ML-DFT (r2SCAN) predicts that a-SiO2/(Ca,P)O_x/a-HfO2 (Ca:P = 75:25 in the interlayer) (remark: a learned potential made the glass; this method failed a lab check; the HfO2 is largely crystalline) has a ΔV_T of -0.708 V. ML-r2SCAN with HSE06 band edges predicts that molybdenum at the fluorine position (Mo_F) in SrClF in P4/nmm (remark: further charges may be stable) has an acceptor ionization energy (0/-) of 4.65 eV. ML-r2SCAN+D4 gives BAsSeO2 in P21 a G-modulus of 11.8 GPa. ML-hybrid DFT (HSE06) gives zinc at the yttrium position (Zn_Y) in YBO2Se in Cmc21 (remark: further charges may be stable) an acceptor ionization energy (0/-) of 0.49 eV. ML-r2SCAN+rVV10 with HSE06 band edges gives a film of rhodium(100) on Bi2Se3O10(110) (remark: this method failed a lab check) an E_c − E_F at the interface of 1.79 eV. ML-r2SCAN+rVV10 gives a scandium trialuminide (111) coating on cadmium fluoride (111) (remark: this method failed a lab check) a work of separation of 1.11 J/m^2. ML-DFT (r2SCAN) predicts that crystalline NiRh in contact with a-Al2O3, interfacial oxygen 2 nm⁻² (remark: a learned potential made the glass; this method failed a lab check) has a WF_eff of 5.32 eV. ML-DFT (r2SCAN) predicts that crystalline TaTiC2 in contact with a-SiO2 (remark: a learned potential made the glass; this method failed a lab check) has a WF_eff of 3.99 eV. ML-r2SCAN+U and HSE06 gives HfPO3 in R-3 a static dielectric constant ε_0 of 10.3. ML-r2SCAN with HSE06 band edges gives strontium at the zinc position (Sr_Zn) in ZnSe2O5 in Pbcn (remark: further charges may be stable) a donor level (+/0) above E_v of 0.48 eV. ML-DFT (r2SCAN) predicts that Ca2IrC2 in P-3m1 has a Drude plasma frequency of 3.75 eV. ML-r2SCAN+rVV10 gives a platinum(001) coating on Ti-terminated titanium tin carbide (0001) (remark: this method failed a lab check) a work of separation of 6.35 J/m^2. ML-hybrid DFT (HSE06) predicts that Cs4AgK3Br8 in R-3m has an estimated band gap of 4.62 eV. ML-r2SCAN+rVV10 gives monolayer Bi2Se3 on ZrSiSe a W_ad (unrelaxed) of 0.29 J/m^2. ML-DFT (r2SCAN) gives ordered ScGa3.5Al1.5 in P2/m a bulk elastic modulus of 80 GPa. ML-DFT (r2SCAN) gives Zr8Rh3Cu in P4/mmm a formation energy from the elements of -0.47 eV per atom. ML-RPBE predicts that the (0001) surface of Co2Ni2AlSi6 in R3m has an E_ad of O using RPBE of -0.10 eV. ML-r2SCAN+D4 gives Cs3Sc7Mn18B in I4/mmm a formation energy from the elements of 0.01 eV per atom. ML-DFT (r2SCAN) predicts that a neutral copper vacancy defect (Vac_Cu) in Cu7Ga in Fm-3m (Cu-rich limit) has a defect formation energy of 0.86 eV. ML-r2SCAN+rVV10 with HSE06 band edges predicts that a film of Ru7B3(11-20) on tungsten disulfide (0001) (remark: this method failed a lab check) has an E_c − E_F at the interface of 0.67 eV. ML-DFT (r2SCAN) gives ZnSrON in Pna21 a r2SCAN electronic dielectric constant of 4.69. an ML model of a dielectric-dependent hybrid + spin-orbit coupling gives the lead titanate–SrTi0.5Sn0.5O3 heterointerface, strained to KTa0.5Sb0.5O3 (001) (remark: this method failed a lab check) a CBO (SrSn0.5Ti0.5O3 − PbTiO3) of 1.41 eV. ML-r2SCAN+rVV10 predicts that ScPd3(100) on Ca3PN(100) (remark: this method failed a lab check) has a work of separation of 2.03 J/m^2. ML-HSE06 + spin-orbit coupling gives the In0.625Ga0.375As0.75Sb0.25–In0.6875Al0.125Ga0.1875As0.5P0.5 heterointerface, strained to InAs0.9375Sb0.0625 (110) (remark: this method failed a lab check) a CBO (In0.6875Al0.125Ga0.1875As0.5P0.5 − In0.625Ga0.375As0.75Sb0.25) of 0.12 eV.